Surrogate-model predictions for real and hypothetical materials (not simulated directly):

ML-r2SCAN gives BaAlSn3 (I4mm) an imaginary part of the dielectric constant due to interband transitions at 3 eV of 17.7.
ML-r2SCAN gives Mg24Al8GaAg12Rh5 (I4/mmm) an imaginary part of the dielectric constant due to interband transitions at 3 eV of 10.9.
ML-r2SCAN gives Ag$_3$Al (P4/nmm, No. 129) an imaginary part of the dielectric constant due to interband transitions at 3 eV of 6.37.
ML-r2SCAN+rVV10 predicts that AlBiSi$_2$ (C2/m, No. 12) has an imaginary part of the dielectric constant due to interband transitions at 3 eV of 20.3.
ML-r2SCAN gives InPtRh$_3$Se$_2$ (R-3m, No. 166) an imaginary part of the dielectric constant due to interband transitions at 3 eV of 12.7.
ML-r2SCAN gives As$_{12}$La$_2$Ni$_9$Pt$_3$Zr$_4$ (Cmme, No. 67) an imaginary part of the dielectric constant due to interband transitions at 3 eV of 13.9.
ML-r2SCAN predicts that RuSc$_2$Zr$_5$ (Amm2, No. 38) has an imaginary part of the dielectric constant due to interband transitions at 3 eV of 15.4.
ML-r2SCAN predicts that Cu4SnGe (Cmcm) has an imaginary part of the dielectric constant due to interband transitions at 3 eV of 10.2.
ML-r2SCAN predicts that NbSb$_2$TaTi (P6$_3$/mcm, No. 193) has an imaginary part of the dielectric constant due to interband transitions at 3 eV of 14.2.
ML-r2SCAN predicts that SnTe$_2$ (I4/mmm, No. 139) has an imaginary part of the dielectric constant due to interband transitions at 3 eV of 13.2.
ML-r2SCAN predicts that Mg$_3$Pt$_2$Sr$_2$ (C2/m, No. 12) has an imaginary part of the dielectric constant due to interband transitions at 3 eV of 6.35.
ML-r2SCAN gives FeTiN (P4/nmm) an imaginary part of the dielectric constant due to interband transitions at 3 eV of 13.9.